Estimated by a model fitted to DFT

Compound, Space group, System, Functional, Result
HfO2, Pca21, H interstitial adjacent to substitutional Na on the Hf site, ML-predicted HSE06, E_B (neutral) 5.3 eV
4H-SiC, P63mc, B atom occupying a C site next to a Cl_i interstitial, ML-predicted HSE06, binding energy when E_F lies at mid-gap 1.45 eV